V2SbO6 in P42nm, V migration by the vacancy mechanism, charge: 3, path: the easiest by ML-HSE06 on a learned potential's paths → barrier height for migration 2.37 eV
Ru4CaB in P6/mmm, migration of the Ru vacancy, path: the easiest by ML-r2SCAN on a learned potential's paths → barrier height for migration 1.85 eV
AlGaN2 in P3m1, migration of the Al vacancy, ion charge: 3, path: the easiest by ML-r2SCAN on a learned potential's paths → barrier height for migration 2.37 eV
Al2SiTe in I-42d, Te_i diffusion, path: the easiest by ML-r2SCAN+rVV10 on a learned potential's paths → barrier height for migration 0.51 eV
TiMn6O8 in Fm-3m, Ti_i diffusion, ion charge: 2, path: the easiest by ML-HSE06 on a learned potential's paths → barrier height for migration 1.93 eV
SiO2 (silica) in Pbca, migration of the O vacancy, ion charge: -2, path: the easiest by ML-HSE06 on a learned potential's paths → barrier height for migration 1.18 eV
PtPdSe2 in P-4m2, Se_i diffusion, path: the easiest by ML-r2SCAN+rVV10 on a learned potential's paths → barrier height for migration 0.65 eV
Ga7InSb8 in F-43m, migration of the Sb vacancy, ion charge: -3, path: the easiest by ML-r2SCAN+rVV10 on a learned potential's paths → barrier height for migration 1.94 eV
TaLaO3 in Pnma, migration of the La vacancy, ion charge: 3, path: the easiest by ML-r2SCAN+U on a learned potential's paths → barrier height for migration 2.66 eV
TiSi2 (titanium disilicide) in C2/m, Si_i diffusion, path: the easiest by ML-r2SCAN on a learned potential's paths → barrier height for migration 0.41 eV
WZn3N4 in Pmn21, Zn_i diffusion, ion charge: 2, path: the easiest by ML-r2SCAN on a learned potential's paths → barrier height for migration 0.25 eV
Ti3SnO8 in P-1, migration of the O vacancy, ion charge: -2, path: the easiest by ML-HSE06 on a learned potential's paths → barrier height for migration 0.95 eV
CdO (cadmium oxide) in P4/nmm, migration of the O vacancy, ion charge: -2, path: the easiest by ML-HSE06 on a learned potential's paths → barrier height for migration 0.92 eV
Pu10Si8O3 in P6/mmm, migration of the O vacancy, path: the easiest by ML-r2SCAN on a learned potential's paths → barrier height for migration 2.15 eV
UBa2Rb3S6 in C2/m, S_i diffusion, path: the easiest by ML-HSE06 on a learned potential's paths → barrier height for migration 0.85 eV
MoVS2O3F in Pm, migration of the O vacancy, ion charge: 2, path: the easiest by ML-HSE06 on a learned potential's paths → barrier height for migration 0.80 eV
SrCO3 (strontium carbonate) in P2, migration of the Sr vacancy, ion charge: 2, path: the easiest by ML-HSE06 on a learned potential's paths → barrier height for migration 1.13 eV
Ti2Ca3O7 in I4/mmm, migration of the Ca vacancy, ion charge: 2, path: the easiest by ML-r2SCAN on a learned potential's paths → barrier height for migration 1.25 eV
BaSe in Fm-3m, Ba migration by the interstitial mechanism, charge: 2, path: the easiest by ML-HSE06 on a learned potential's paths → barrier height for migration 0.76 eV
TiHf3Ba4O12 in I4mm, Ba_i diffusion, ion charge: 2, path: the easiest by ML-HSE06 on a learned potential's paths → barrier height for migration 0.13 eV
TiSi3 in P-3m1, migration of the Si vacancy, path: the easiest by ML-r2SCAN on a learned potential's paths → barrier height for migration 0.32 eV
MgNb2O6 in Pnma, O migration by the vacancy mechanism, charge: -2, path: the easiest by ML-r2SCAN on a learned potential's paths → barrier height for migration 0.86 eV
Tm2PbS4 in Pnma, migration of the S vacancy, ion charge: -2, path: the easiest by ML-HSE06 on a learned potential's paths → barrier height for migration 0.86 eV
In2TeSe5 in P-3m1, migration of the Se vacancy, ion charge: -2, path: the easiest by ML-r2SCAN+rVV10 on a learned potential's paths → barrier height for migration 1.00 eV
GaGe2Si4As in I-42m, Si_i diffusion, ion charge: 3, path: the easiest by ML-r2SCAN on a learned potential's paths → barrier height for migration 0.60 eV
CdYbP2O7 in P-1, migration of the O vacancy, path: the easiest by ML-r2SCAN on a learned potential's paths → barrier height for migration 1.00 eV
Ta2Zn4O9 in R-3m, Zn_i diffusion, ion charge: 2, path: the easiest by ML-r2SCAN on a learned potential's paths → barrier height for migration 1.06 eV
Co2CeSi2 in I4/mmm, migration of the Si vacancy, path: the easiest by ML-r2SCAN on a learned potential's paths → barrier height for migration 2.20 eV
SrMoO4 (strontium molybdate) in I41/a, migration of the Sr vacancy, ion charge: 2, path: the easiest by ML-HSE06 on a learned potential's paths → barrier height for migration 1.84 eV
BaGe6N8 in Imm2, Ba migration by the interstitial mechanism, charge: 3, path: the easiest by ML-r2SCAN on a learned potential's paths → barrier height for migration 1.41 eV
CdAu2SiSe2S2 in C2, Au_i diffusion, ion charge: 1, path: the easiest by ML-r2SCAN on a learned potential's paths → barrier height for migration 0.29 eV
Mo3SrS6 in P63/mcm, migration of the S vacancy, path: the easiest by ML-r2SCAN on a learned potential's paths → barrier height for migration 1.36 eV